Surrogate-model predictions.

Crystal & Theory & Remark & Average atomic coordination \\
\hline
amorphous Fe58Si35Zr7 & ML-r2SCAN meta-GGA & a learned potential made the glass & 12.0 \\
amorphous Zr36Ca64 & ML-r2SCAN meta-GGA & a learned potential made the glass & 12.3 \\